Machine-learning estimates, not calculations

Calculations on a fluorine–beryllium defect pair (F_O–Be_Hf) in m-HfO2 with ML-estimated HSE (remark: shallow levels aren't counted) yield a (2+/+) double donor level above the valence band of 0.44 eV.
Calculations on a complex of a vanadium-on-silicon substitution and a tin-on-carbon substitution in 4H-CSi with estimated HSE (remark: shallow levels aren't counted) yield a (2+/+) double donor level above the valence band of 0.32 eV.